Neural-network predictions for possibly hypothetical materials (not first-principles results)

Nb$_3$HfO$_6$ (space group R$\bar{3}$, No. 148), Au$_\text{O}$, in the growth that favours it most
functional: ML-r2SCAN with HSE06 band edges
remark: further charges may be stable
formation energy (E$_F$ = E$_g$/2): 2.65 eV

junction between In$_{0.3125}$Ga$_{0.6875}$As$_{0.25}$Sb$_{0.75}$ and InP$_{0.3125}$As$_{0.6875}$, pseudomorphic on InP(001)
functional: ML-HSE06 + spin-orbit coupling
remark: this method failed a lab check
conduction band offset (InAs$_{0.6875}$P$_{0.3125}$ relative to In$_{0.3125}$Ga$_{0.6875}$As$_{0.25}$Sb$_{0.75}$): -0.52 eV